Machine-learning estimates for materials that may not exist (not simulated directly):

According to ML-r2SCAN with HSE06's shift, amorphous I87Al10Ta3 oxide (remark: a learned potential made the glass; this method failed a lab check) has an estimated Tauc gap of 3.71 eV. According to ML-r2SCAN+rVV10, amorphous Al0.51Ta0.38Hf0.11O1.935 (remark: a learned potential made the glass) has a Young's modulus of 124 GPa. According to an ML model of the study of adsorption in HSE06+D4 (starting from r2SCAN's structures), the (010) face of monoclinic Ra2InO3Br (space group Pm) has an adsorption energy of NH3 by HSE06+D4 of -1.13 eV. According to ML-r2SCAN+rVV10, Sr2Sn(001) covered by ZnSnF6(11-20) (remark: this method failed a lab check) has a work of separation of 2.38 J/m². At the ML-r2SCAN+rVV10 level, the (100) face of orthorhombic InAuSe2 (space group Pbcm) (from the bulk band edges) shows an ionization energy of 5.85 eV. According to ML-DFT-r2SCAN, the (001) face of monoclinic Li4Mg3O5 (space group Pm) has an ionization energy of 4.26 eV. According to ML-DFT-r2SCAN, PdSn4 on a BP(001) substrate has an interface energy of 0.91 J/m². At the ML-r2SCAN+rVV10 with HSE06 band edges level, a V2AlC(0001)/K3AuO(110) stack (remark: this method failed a lab check) shows an electron barrier of 0.85 eV. According to ML-DFT-r2SCAN, trigonal LiSbS2 (space group P3m1) has a static permittivity of 56.8. According to ML-HSE06 + SOC, the In0.5Al0.3125Ga0.1875P/AlGaAs (75% Al) heterojunction, (110) orientation, at the in-plane lattice constant of GaAs0.0625P0.9375 (remark: this method failed a lab check) has an electron barrier from the first layer into the second of 0.02 eV. According to ML-r2SCAN with HSE06 band edges, Rh on the Si site in orthorhombic K2SiO3 (space group Cmce) (under the most favorable growth conditions for the defect) (remark: further charges may be stable) has a formation energy with Fermi level in mid gap of 1.49 eV. At the ML-r2SCAN+rVV10 level, triclinic CsAgThS3 (space group P1) shows a mean electron mass of 1.26 m_e. At the ML-DFT-r2SCAN level, orthorhombic NaSn9As9 (space group Pbca) shows an energy of formation of -0.15 eV/atom. According to ML-DFT-r2SCAN, the (113) face of orthorhombic Ag2CrO4 (space group Fddd) has a surface energy of 0.36 J/m2. At the ML model of a dielectric-dependent hybrid + SOC level, the La0.5Y0.5InO3/PbZr0.5Sn0.5O3 heterojunction, (001) orientation, at the in-plane lattice constant of Sr0.5Pb0.5TiO3 (remark: this method failed a lab check) shows an electron barrier from the first layer into the second of -1.25 eV. At the ML-DFT-HSE06 level, orthorhombic Ba3P4 (space group Fdd2) shows an electronic permittivity of 8.1. At the ML-r2SCAN with HSE06's shift level, amorphous SrSiOxNy (Sr:Si = 68:32, O:N = 56:44) (remark: a learned potential made the glass; this method failed a lab check) shows an estimated Tauc gap of 3.15 eV. According to ML-r2SCAN+U, tetragonal NiMnTe4O10 (space group P4_2/nbc) has a shear modulus of 27.6 GPa. At the ML-r2SCAN+rVV10 level, tetragonal KNa2NbSe4 (space group P-42_1c) shows a mean electron mass of 1.30 m_e. According to ML-DFT-r2SCAN, orthorhombic ordered Sr0.5Ba2.5Po (space group Immm) has a plasma frequency of 1.43 eV. According to ML-DFT-r2SCAN, hexagonal LaZr3FePd2 (space group P-6) has an estimated band gap of 0.00 eV. According to ML-DFT-HSE06, monoclinic RbLuP2O7 (space group C2/c) has an estimated band gap of 6.97 eV. At the ML-r2SCAN+rVV10 with HSE06 band edges level, Zn(0001) on KCl(001) (rock salt structure) shows an electron barrier of 3.03 eV. According to ML-r2SCAN+rVV10 with HSE06 band edges, a MnGa(001)/Cu3VSe4(100) stack (remark: this method failed a lab check) has an electron barrier of 0.60 eV. At the ML-r2SCAN+U and HSE06 level, triclinic Ca4Pu3SbBr4O8 (space group P-1) shows a static permittivity of 13.4. According to ML-DFT-HSE06, Ta on the Y site in rhombohedral Y4C3 (space group R-3m) (remark: further charges may be stable) has a transition level above valence band (+1/0) of 0.98 eV. According to ML-HSE06 + SOC, the ZnCdSe (18.75% Zn)/In0.5Al0.4375Ga0.0625As0.875Sb0.125 heterojunction, (001) orientation, at the in-plane lattice constant of ZnTe (remark: this method failed a lab check) has an electron barrier from the first layer into the second of 0.26 eV. According to ML-r2SCAN on a learned potential's paths, Sr migration by the vacancy mechanism in Sr3Be2Zn4O9 (space group Cmmm) (charge: 2, path: the easiest) has a migration barrier of 2.07 eV. According to ML-DFT-r2SCAN, the (010) surface of CuAl2O3(OH) (space group Pmn21) (from the bulk band edges) has an ionization energy of 3.90 eV. According to ML-DFT-r2SCAN, hexagonal ZrTiSbAs (space group P-6m2) has a shear modulus of 64 GPa. According to ML-DFT-r2SCAN, trigonal CdIrTlH6 (space group P312) has an estimated band gap of 1.92 eV. According to ML-DFT-r2SCAN, Re2P on an InGaP2(001) substrate has an interface energy of 1.27 J/m².